{"compound": "Pm-3n Mo3Si(100) on Pbca HfO2(010)", "method": "ML-r2SCAN+rVV10 with HSE06 band edges", "remark": "this method failed a lab check", "Schottky barrier Φn [eV]": 1.58}
{"compound": "body-centered cubic W(110) on cubic ScPdSb(110)", "method": "ML-r2SCAN+rVV10 with HSE06 band edges", "remark": "this method failed a lab check", "Schottky barrier Φn [eV]": 0.33}
{"compound": "hexagonal Cd(10-11) on B1 LiF(100)", "method": "ML-r2SCAN+rVV10 with HSE06 band edges", "remark": "this method failed a lab check", "Schottky barrier Φn [eV]": 5.39}
{"compound": "hexagonal Ru(0001) on α-GaGeTe(0001)", "method": "ML-r2SCAN+rVV10 with HSE06 band edges", "remark": "this method failed a lab check", "Schottky barrier Φn [eV]": 0.30}